Values estimated by a neural network for known or invented materials (not first-principles results).

Calculations on amorphous Ge22Se78 with ML-HSE06 hybrid DFT (remark: a learned potential made the glass) yield a predicted gap without tail states of 2.39 eV.
With ML-r2SCAN+D3, we obtain for amorphous As17Ga83 (remark: a learned potential made the glass) a predicted gap without tail states of 1.70 eV.